Surrogate-model predictions for possibly hypothetical materials

When Ir7Er4Sb6 (Im-3m, no. 229) is calculated with ML-r2SCAN meta-GGA, the daylight through a 10 nm film is 23.1 %.
When BaAgAuS2 (Cmme) is calculated with ML-r2SCAN meta-GGA, the bulk over shear modulus is 3.10.
When Bi8La6Te2O3 (C2/c, no. 15) is calculated with ML-r2SCAN+rVV10, the elastic constant (C13) is 29 GPa.
We ran ML-r2SCAN meta-GGA on In5Ag5Ra2 (Amm2, no. 38) and found that its interband ε2 (0.5 eV) is 71.
When a (011) slab of Ag2VO8P2 (P2_1/c, no. 14) (from the bulk band edges) is calculated with ML-r2SCAN+U, the electron affinity is 4.22 eV.
When ZnGaCN3 (P2_1, no. 4) is calculated with ML-r2SCAN+rVV10, the distance to the next valence band is 0.030 eV.
We ran ML-r2SCAN+rVV10 on In2SnMg (P2/m, no. 10) and found that its density is 6.19 g/cm³.
We ran ML-r2SCAN+rVV10 with HSE06 band edges on substitutional N on the S site in SnAu2K2S4 (P-1, no. 2) (optimal growth conditions for forming the defect) (remark: further charges may be stable) and found that its formation energy with Fermi level at valence band top (charge -1) is 5.00 eV.
We ran ML-r2SCAN shifted to the HSE06 gap on USrNa4Ge4O14 (P2_1, no. 4) and found that its onset of direct absorption at 1 per μm is 4.65 eV.
We ran ML-r2SCAN and r2SCAN+rVV10 on TiOS (C2/m, no. 12) and found that its birefringence is 0.790.
We ran ML-r2SCAN meta-GGA on LaNiC2 (Cc) and found that its lowest plasmon is 14.0 eV.
We ran ML-r2SCAN meta-GGA on Hf2TiGeO8 (I-42m) and found that its distance to the next valence band is 0.026 eV.
We ran ML-r2SCAN meta-GGA on Pd4Au3Pb (I4/mmm) and found that its cohesive energy is 3.86 eV/atom.
We ran ML-r2SCAN shifted to the HSE06 gap on YRbCs2H5F (I4mm, no. 107) and found that its onset of direct absorption at 10 per μm is 4.46 eV.
When NbHf7 (P3m1, no. 156) is calculated with ML-r2SCAN meta-GGA, the lowest plasmon is 15.8 eV.
We ran ML-r2SCAN meta-GGA on Nb4Mg5O15 (P-3m1, no. 164) and found that its strongest infrared line is 488 cm-1.